compound & symmetry & system & functional & remark & result \\
\hline
NiIr2Ga2 & C2/m & - & ML-r2SCAN meta-GGA & - & energy of formation -0.31 eV/atom \\
C$_6$H$_4$N$_4$S$_3$ & P2$_1$/c & N-site vacancy (V$_{\mathrm{N}}$) & ML-r2SCAN with HSE06 band edges & further charges may be stable & transition level above valence band (+1/0) 0.69 eV \\
SnZn$_2$Sc & P4/mmm & (111) face & ML-r2SCAN+rVV10 & - & work function 4.16 eV \\
KNb12C6O6 & P-31m & - & ML-r2SCAN meta-GGA & without LO-TO splitting & top optical phonon 697 cm-1 \\